Predictions of a model fitted to DFT for materials that may not exist (not calculations):

With ML-DFT-r2SCAN, we obtain for the (11-20) Mg<sub>3</sub>SbP surface in R3m (from the bulk band edges) an IP of 4.47 eV.

Calculations on the (210) TmN surface in Fm-3m (from the bulk band edges) with ML-DFT-r2SCAN (remark: 4f levels left out) yield an IP of 3.41 eV.